crystal, space group, theory, result
La6Mn15Cr6N10, P4mm, ML-r2SCAN, estimated band gap with spin-orbit coupling 0.00 eV
Nb3Sn(111)/LaZn5(11-21) stack, -, ML-r2SCAN+rVV10, shortest distance across 2.62 Å
hexagonal GaN(10-10)/cubic GaN(100) stack, -, ML-r2SCAN+rVV10, interface dipole -1.74 eV
AgAuS4, P2/c, ML-r2SCAN shifted to the HSE06 gap, efficiency of an ideal solar cell 0.5 μm thick by direct absorption 18.8 %
Tc3Sn, P63/mmc, ML-r2SCAN, universal anisotropy index 0.45
GeInF, Pm-3, ML-LDA, Young's modulus 61 GPa
Zr4AgGa, P4/mmm, ML-r2SCAN, elastic constant (C12) 61 GPa
Sr2Ga3Ag6GeSbAu9, P1, ML-r2SCAN, density 11.2 g/cm³